Estimates, from a fitted model

# ML-estimated heat of formation [eV per atom]; ML-estimated highest phonon frequency [cm⁻¹]; ML-estimated temperature of fusion [K]
K2Cs6Te3Br20, -1.29, 203, 960
Ru2Pr3Br15, -1.48, 242, 760
Pd3Sn4, -0.52, 192, 1100
Lu0.47La0.53, -0.06, 122, 1400
Co2Ca6BaGe5, -0.62, 289, 1400
FeHo3O6, -3.38, 666, 2200
LaRb3As2O8, -2.32, 875, 1500
CaGe2Br10, -1.08, 304, 450
BiH3 (P-43m), 0.29, 2353, 320
Fe2O5Se, -1.39, 886, 1200
PbNi3, -0.01, 240, 1300
Tl3AgS2, -0.30, 240, 760
Al3SrSiF15, -3.86, 793, 960
LiNdF4, -4.04, 446, 1100
SnMnAg2Te4, -0.24, 205, 900
Mn5Pb6O16, -1.58, 630, 1400
ReH4, 0.14, 2087, 570
BaB2Cl8, -1.70, 772, 480
Cd2MnSe3, -0.74, 213, 1400
MnIr19, -0.01, 219, 2500
BaCd2, -0.32, 124, 890
LaVTe6Mo3O25, -1.72, 971, 1000
Ag2Ge, 0.06, 182, 820
Sr4OF6, -4.00, 405, 1800